Machine-learning estimates, not calculations

| Compound | Method | Work of separation per unit area [J m⁻²] |
|---|---|---|
| I41/amd TiO2(101) on P2/c InNbO4(110) | ML-r2SCAN+rVV10 | 1.19 |